ZrC2O6 (Cmmm, orthorhombic) | ML-DD-RSH-CAM with spin-orbit coupling | estimated band gap 7.01 eV